Surrogate-model predictions

crystal; theory; remark; work of separation [J/m^2]
Pm3̄m LaPb₃ (111) on P3̄m1 Co₂AlSi₂ (0001); surrogate r²SCAN+rVV10; -; 1.74
R3̄m Ti₅Al₂C₃ (0001) on Pm3̄m RbHgF₃ (110); surrogate r²SCAN+rVV10; this method failed a lab check: work of separation; 4.84
Zr(0001) on S-ended Ti2SC(0001) (211 MAX structure); surrogate r²SCAN+rVV10; this method has passed no lab check, and failed one on pairs that react; 3.45
P3̄m1 SnS₂ (0001) on I4₁/amd CaCrO₄ (100); surrogate r²SCAN+rVV10; -; 0.27
I4₁/amd Mo₂N (001) on Fm3̄m La (100); surrogate r²SCAN+rVV10; -; 2.53
Ia-3 Dy2O3(110) on R-3m CaCN2(01-12); surrogate r²SCAN+rVV10; -; 1.24
I4₁md NbAs (103) on Pm3̄m HoRh (110); surrogate r²SCAN+rVV10; -; 2.58
Fm-3m Co2MnSn(100) on F-43m GaAs(100); surrogate r²SCAN+rVV10; this method failed a lab check: work of separation; 3.06
R3̄m PdCoO₂ (011̄2) on F4̄3m BeS (110); surrogate r²SCAN+rVV10; this method failed a lab check: work of separation; 0.68
P-3m1 PtTe2(0001) on Fm-3m PtIn2(111); surrogate r²SCAN+rVV10; -; 0.73
R3̄m AgInO₂ (011̄2) on F4̄3m Li₂AgSb (100); surrogate r²SCAN+rVV10; -; 1.2
R3̄m Ti₅Al₂C₃ (0001) on Pm3̄m AuZn (110); surrogate r²SCAN+rVV10; -; 3.81
P6/mmm SrAg₅ (101̄0) on Ccce AuSn₄ (001); surrogate r²SCAN+rVV10; -; 1.44
Fm-3m ScS(100) on P63/mmc Hf(10-10); surrogate r²SCAN+rVV10; -; 1.95
P3̄1m Ta₂N (112̄1̄) on P6̄2m Pd₂Si (112̄1); surrogate r²SCAN+rVV10; -; 3.63
Cmcm HfTe₅ (010) on P6₃/mcm Zr₅Ge₃ (0001); surrogate r²SCAN+rVV10; -; 1.86